Estimates for ideal, clean interfaces

rhombohedral CsGeI₃(112̄0) with a hcp Tl(0001) overlayer by ML-r2SCAN+rVV10 (remark: this method failed a lab check: work of separation) -> interfacial work of separation 0.25 J/m²